Surrogate-model predictions

Compound & System & Theory & Remark & Location of ε(+1/0) above the valence band edge [eV] \\
\hline
silicon & single Sb atom replacing Si and one Co atom in an interstitial position side by side & surrogate HSE06 & shallow levels aren't counted & 0.98 \\